# Output of a DFT surrogate for real and hypothetical materials

With ML-r2SCAN+rVV10, we obtain for NaYTe2 (R-3m) a hole mass (along c) of 1.68 m_e.
Calculations on Sr$_4$As$_2$O (I4mm, #107) with ML-r2SCAN+rVV10 yield a hole mass (along c) of 2.25 m_e.